Rough figures, taken from calculations and perturbed at random

{"compound": "monoclinic HfO2", "system": "substitutional Zr impurity at the Hf site adjacent to a substitutional C impurity at the O site (ZrHf–CO)", "method": "approximate HSE06 hybrid DFT", "E_b (energy cost of separating the pair) for neutral defects [eV]": -0.15}